Rough figures, taken from calculations and perturbed at random.

Approximate r2SCAN | a Hf_{Si}-Zr_{Si} pair in alpha-quartz silicon(IV) oxide (P3_221) | ε(0/1-) − Ev | 6.10 eV
Within the approximate HSE06 approximation, the pairing energy (positive if bound) for neutral defects for a P_{N}-Sc_{Ga} pair in α-gallium mononitride takes the value about -0.44 eV.
Based on approximate r2SCAN, the ΔE relative to the closest pair (lowest found, q = +2, d = 4.81 Å) for a F_{O}-Nb_{Zr} pair in baddeleyite (zirconium(IV) oxide) is estimated at about 0.07 eV.
At the approximate r2SCAN level, the formation energy of a vacancy for Ta migration by the vacancy mechanism in Rh (Fm-3m, fcc, on Rh's site, paired with a vacancy of Rh) is about 1.89 eV.
Method: approximate r2SCAN; property: ε(0/1-) − Ev; structure: a Hf_{Al}-V_{Al} pair in w-aluminium nitride; value: about 1.16 eV.
The approximate r2SCAN result for the max. ETS over solute jumps of vacancy-mediated As diffusion on the N sublattice in rock salt titanium(III) nitride is 3.45 eV.
The predicted ΔE relative to the closest pair (lowest found, q = +4, d = 4.12 Å) for a V_{O}-V_{O} pair in tetragonal rutile tin(IV) oxide (remark: v_O–v_O(+4) may not be converged), using approximate r2SCAN, is about 0.84 eV.
The short answer is that the approximate r2SCAN+rVV10 with HSE06 band edges valence band offset Ev(SbI3) − Ev(In2Se3-oct) for an In2Se3-oct/SbI3 heterobilayer (remark: this method failed a lab check: barrier for holes) is about 0.67 eV.
Approximate r2SCAN+rVV10 with HSE06 band edges valence band offset Ev(CuGaSe2) − Ev(InGaAs2) for CuGaSe2 (101) (I-42d)/InGaAs2 (100) (P-4m2) [zincblende (110)]: about -0.22 eV.
In approximate r2SCAN, the metastable ε(1-/2-) − Ev associated with a F_{O}-Mg_{Hf} pair in o-hafnium(IV) oxide (Pca2_1) is 4.99 eV.
The valence band offset Ev(In0.3125Ga0.6875P) − Ev(Al0.8125Ga0.1875As) that approximate HSE06+SOC assigns to the InxGa1−xP (x = 0.3125)–AlxGa1−xAs (x = 0.8125) heterointerface, pseudomorphic on GaAs(001) is -0.01 eV.
For GaAs0.5625Sb0.4375/In0.4375Ga0.5625As on InP(001), the approximate HSE06+SOC conduction band offset Ec(In0.4375Ga0.5625As) − Ec(GaAs0.5625Sb0.4375) is -0.35 eV.
Approximate r2SCAN+rVV10 with HSE06 band edges conduction band offset Ec(PbFI) − Ec(WSi2N4) for a PbFI/WSi2N4 heterobilayer: about -1.3 eV.
Checked the approximate HSE06 pairing energy (positive if bound) for neutral defects for a Sr_{Hf}-Li_{i} pair in baddeleyite-type hafnium(IV) oxide (remark: the host may rearrange around Sr_Hf(0)) and got about 4.55 eV.
The table lists the approximate HSE06 pairing energy (positive if bound) for Hf_{Si} (q = -1) + V_{N} (q = -1) -> (Hf_{Si}–V_{N}) (q = -2) for a Hf_{Si}-V_{N} pair in beta-trisilicon tetranitride as 2.18 eV.
